According to ML-r2SCAN meta-GGA, LaO8V2Y (space group I-4m2) (calculated at 300 K) has a κ_lat (c axis) of 6.5 W/mK.